Read every value below as a machine-learned estimate of what the stated method would give, not as a calculation or measurement. Some random noise has been added.

The estimated r2SCAN result for the work of adhesion (energy per area to part the interface into relaxed surfaces, leaving the impurity where the energy is lower) of an interface holding boron impurities at 1.2e15 cm⁻² between In (101) and MoSi-terminated A15-structured Mo3Si (001) (remark: not checked against measurements) is about 1.3 J/m².
[estimated r2SCAN] The interface segregation energy (lowest-energy interface site minus semiconductor bulk site) for a single zinc interstitial at the interface between Ti3Pt5 and Si (110) (remark: an idealized interface) is -2.16 eV.
With estimated r2SCAN, the segregation energy for HfN on Ge (110) with aluminum at a site normally held by Ge at the interface (remark: an idealized interface) is 0.61 eV.
Our estimated r²SCAN+rVV10 estimate of the relaxed separation work (lower of the values for leaving the impurity on the film or on the substrate) for the In (101)/rock salt-structured LiF (110) interface after the addition of titanium at a dose of 6.7e14 cm^-2 (remark: this method failed a lab check: a work of adhesion's change between two substrates) is about 1.0 J/m².
The estimated r2SCAN data give the relaxed work of separation (cost per unit area of detaching the film, with the impurity on the more favourable face) for Cr (110) on fluorite-structured ThO2 (110) with oxygen at 13.6 atoms per nm² trapped beneath the film (remark: not checked against measurements) as about 0.8 J/m².
Applied to the Ge3V complex in Si-I with the chlorine interstitial attached (remark: all defects neutral), estimated HSE06 gives the stepwise interstitial binding energy as 3.4 eV.
Using estimated r2SCAN, we find that the bulk-to-interface segregation energy for a single vanadium interstitial at the junction of PtGe2 and Ge (001) (remark: an idealized interface) is -2.9 eV.
System: a single tungsten interstitial at the buried interface of TaGe2 (CrSi2 type)-covered Ge (111) (remark: an idealized interface); functional: estimated r2SCAN; dopant segregation energy (best interface site relative to the semiconductor interior, negative if the interface is preferred): -4.1 eV.
Within the estimated r2SCAN approximation, the relaxed interfacial work of separation for CrB-structured VB (101) coated with Au (111), with an amount of oxygen equivalent to 0.22 ML at the boundary (remark: not checked against measurements) takes the value about 1.2 J/m².
Estimated HSE06 predicts the E_bind (> 0 is attractive) for neutral pair from neutral constituents for Cl at an interstitial site next to Mn at an interstitial site in diamond-cubic germanium to be about 0.1 eV.
For Al (001) bonded to Ga2O3 (010) (β-gallia type) with fluorine at a coverage of 0.67 ML in between (remark: not checked against measurements), the estimated r2SCAN relaxed separation work (lower of the values for leaving the impurity on the film or on the substrate) is about 2.0 J/m².
The estimated HSE06 number for the binding energy of the added interstitial of the defect in Si-I made by adding the Co_i defect to the dopant-decorated vacancy Sb2V (remark: all defects neutral) is about 3.2 eV.
Within estimated HSE06, the binding energy of the complex (positive if bound) for neutral defects for a B–C defect pair (B_Hf–C_O) in hafnon (HfSiO4) comes to about 2.7 eV.
Turning to substitutional arsenic on the Si site at the Si (110) face beneath a layer of In (remark: an idealized interface), the estimated r2SCAN interfacial segregation energy (energy at the preferred interface site, taking the semiconductor interior as zero) amounts to about -0.8 eV.
In the estimated HSE06 description of P on O's site next to interstitial Pt in MgO (Fm-3m), the binding energy (positive if they attract) (between neutral defects) is 5.2 eV.
At the estimated HSE06 level, the binding energy (positive if they attract) (between neutral defects) for Sb on Se's site next to interstitial Hf in zinc-blende ZnSe (F-43m) is about 3.2 eV.
